Output of a DFT surrogate for real and hypothetical materials

Ba6GeO8 in F-43m by ML-DD-r2SCANH with spin-orbit coupling → offset of the lowest direct gap above the band gap computed with DD-r²SCANH 0.02 eV
B5C2N3Sr in Cmcm by ML-DD-r2SCANH with spin-orbit coupling → offset of the lowest direct gap above the band gap computed with DD-r²SCANH 0.13 eV
double perovskite Ba2LuNbO6 by ML-DD-r2SCANH with spin-orbit coupling → offset of the lowest direct gap above the band gap computed with DD-r²SCANH 0.00 eV
AsBCd3O7 in Pna21 by ML-DD-r2SCANH with spin-orbit coupling → offset of the lowest direct gap above the band gap computed with DD-r²SCANH 0.13 eV
Ga2Na2SeTe3 in C2 by ML-DD-r2SCANH with spin-orbit coupling → offset of the lowest direct gap above the band gap computed with DD-r²SCANH 0.00 eV
Cu2Se2SiTe2Zn in C2 by ML-DD-r2SCANH with spin-orbit coupling → offset of the lowest direct gap above the band gap computed with DD-r²SCANH 0.01 eV
CuTa2O6 (copper(II) tantalate) in Pnma by ML-DD-r2SCANH with spin-orbit coupling → offset of the lowest direct gap above the band gap computed with DD-r²SCANH 0.03 eV
Ba2GdTa2SbO11 in Cmc21 by ML-DD-r2SCANH with spin-orbit coupling → offset of the lowest direct gap above the band gap computed with DD-r²SCANH 0.05 eV
Sb4TeRh4S3 in P-3 by ML-DD-r2SCANH with spin-orbit coupling → offset of the lowest direct gap above the band gap computed with DD-r²SCANH 0.18 eV
Mg2STe in Cm by ML-DD-r2SCANH with spin-orbit coupling → offset of the lowest direct gap above the band gap computed with DD-r²SCANH 0.00 eV
CuNa2O7P2 in C2/c by ML-DD-r2SCANH with spin-orbit coupling → offset of the lowest direct gap above the band gap computed with DD-r²SCANH 0.02 eV
Ba3LaNb3O12 in P-1 by ML-DD-r2SCANH with spin-orbit coupling → offset of the lowest direct gap above the band gap computed with DD-r²SCANH 0.03 eV
Cs2KSe4U in P2/m by ML-DD-r2SCANH with spin-orbit coupling → offset of the lowest direct gap above the band gap computed with DD-r²SCANH 0.05 eV
Ag2BGaS4 in I-4 by ML-DD-r2SCANH with spin-orbit coupling → offset of the lowest direct gap above the band gap computed with DD-r²SCANH 0.10 eV
AgIn5Hf2(BO3)8 in R-3 by ML-DD-r2SCANH with spin-orbit coupling → offset of the lowest direct gap above the band gap computed with DD-r²SCANH 0.12 eV
AsFMg2N2 in P-3 by ML-DD-r2SCANH → offset of the lowest direct gap above the band gap computed with DD-r²SCANH 0.40 eV
F6In2MoO3 in P-62c by ML-DD-r2SCANH → offset of the lowest direct gap above the band gap computed with DD-r²SCANH 0.02 eV
As2CuLiSr2 in Pm by ML-DD-r2SCANH with spin-orbit coupling → offset of the lowest direct gap above the band gap computed with DD-r²SCANH 0.01 eV
Ca3PbSe4 in I4/mmm by ML-DD-r2SCANH with spin-orbit coupling → offset of the lowest direct gap above the band gap computed with DD-r²SCANH 0.00 eV
Al2Ga4MgO16Sc4 in C2 by ML-DD-r2SCANH → offset of the lowest direct gap above the band gap computed with DD-r²SCANH 0.02 eV
BiMg2O6Y in R3 by ML-DD-r2SCANH with spin-orbit coupling → offset of the lowest direct gap above the band gap computed with DD-r²SCANH 0.15 eV
As2O9P2 in Cmm2 by ML-DD-r2SCANH → offset of the lowest direct gap above the band gap computed with DD-r²SCANH 0.09 eV
Na2LiLa2B3N6 in Pn-3m by ML-DD-r2SCANH with spin-orbit coupling → offset of the lowest direct gap above the band gap computed with DD-r²SCANH 0.06 eV
Al2BeO16Sc4Y4 in P-1 by ML-DD-r2SCANH → offset of the lowest direct gap above the band gap computed with DD-r²SCANH 0.02 eV
O6Pb2PuTi in R3 by ML-DD-r2SCANH with spin-orbit coupling → offset of the lowest direct gap above the band gap computed with DD-r²SCANH 0.05 eV
CdIn4P4Te in Imm2 by ML-DD-r2SCANH with spin-orbit coupling → offset of the lowest direct gap above the band gap computed with DD-r²SCANH 0.00 eV
GdTaO4 (gadolinium tantalate) in C2/c by ML-DD-r2SCANH → offset of the lowest direct gap above the band gap computed with DD-r²SCANH 0.12 eV
GeK2MgTe4 in I-42m by ML-DD-r2SCANH → offset of the lowest direct gap above the band gap computed with DD-r²SCANH 0.28 eV
CdSn4(AsO4)6 in R-3 by ML-DD-r2SCANH with spin-orbit coupling → offset of the lowest direct gap above the band gap computed with DD-r²SCANH 0.01 eV
BiLiO8W2 in C2/m by ML-DD-r2SCANH with spin-orbit coupling → offset of the lowest direct gap above the band gap computed with DD-r²SCANH 0.12 eV
Rb2Mo2O7 (rubidium dimolybdate) in C2/c by ML-DD-r2SCANH with spin-orbit coupling → offset of the lowest direct gap above the band gap computed with DD-r²SCANH 0.03 eV
Ba(IO3)2 (barium iodate) in Pbcn by ML-DD-r2SCANH with spin-orbit coupling → offset of the lowest direct gap above the band gap computed with DD-r²SCANH 0.04 eV